Estimated by a model fitted to DFT

quartz (SiO2) (P3221, No. 154), Zn dopant on a Si site adjacent to an As dopant on an O site
functional: ML-predicted HSE06
binding energy (positive if they attract) (between neutral defects): 5.17 eV

wurtzite AlN (P63mc), La on Al's site next to interstitial K
functional: ML-estimated HSE06
binding energy (positive if they attract) (La_Al(+1) + K_i(+1) → La_Al–K_i(+2)): -0.04 eV

ZrO2 (P21/c, No. 14), migration of the Sn interstitial, monoclinic, q = +2
functional: estimated r²SCAN
migration barrier: 2.47 eV

monoclinic HfO2, Si dopant on an O site adjacent to a Ba dopant on a Hf site
functional: estimated HSE06
binding energy (positive if they attract) (between neutral defects): 5.2 eV

HfSiO4 (I41/amd), Lu on Si's site next to Sr on Hf's site
functional: ML-predicted HSE06
remark: shallow levels aren't counted
transition level below conduction band (+1/0): 6.5 eV

c-Si, interstitial Na adjacent to interstitial C
functional: surrogate HSE06
binding energy (positive if they attract) (C_i(0) + Na_i(+1) → C_i–Na_i(+1)): 0.64 eV

C (Fd-3m, No. 227), C-vacancy-assisted migration of C-site Te, diamond-cubic, q = -2
functional: surrogate HSE06
migration barrier: 10.28 eV

monoclinic Ga2O3, interstitial Ni adjacent to an Al dopant on a Ga site
functional: estimated HSE06
binding energy (positive if they attract) (between neutral defects): 0.05 eV

molybdenite (MoS2) (P63/mmc, No. 194), interstitial O adjacent to an O dopant on a S site
functional: ML-estimated HSE06
binding energy (positive if they attract) (Fermi level at the conduction band's bottom): 0.44 eV

zinc-blende GaSb (F-43m, No. 216), interstitial Cu adjacent to a N dopant on a Sb site
functional: ML-estimated HSE06
binding energy (positive if they attract) (Fermi level at the conduction band's bottom): 0.42 eV

Al2O3 (R-3c, No. 167), migration of the C interstitial, corundum, q = +2
functional: ML-estimated r²SCAN
migration barrier: 3.08 eV

cubic In2O3, interstitial Li adjacent to a C dopant on an In site
functional: ML-estimated HSE06
binding energy (positive if they attract) (C_In(+1) + Li_i(+1) → C_In–Li_i(+2)): 0.54 eV

wurtzite ZnO (P63mc, No. 186), interstitial H adjacent to interstitial Cu
functional: surrogate HSE06
binding energy (positive if they attract) (Fermi level at the conduction band's bottom): -0.16 eV

SiC (P63mc, No. 186), migration of the Ta interstitial, 4H, q = +1
functional: surrogate r²SCAN
migration barrier: 2.2 eV

α-GaN, Y dopant on a Ga site adjacent to a Cd dopant on a Ga site
functional: ML-HSE06
binding energy (positive if they attract) (Cd_Ga(+1) + Y_Ga(0) → Cd_Ga–Y_Ga(+1)): 0.05 eV

HfZrO4 (Pc), interstitial Li next to interstitial Li, an ordered alloy
functional: ML-HSE06
binding energy (positive if they attract) (Li_i(-1) + Li_i(0) → Li_i–Li_i(-1)): 0.34 eV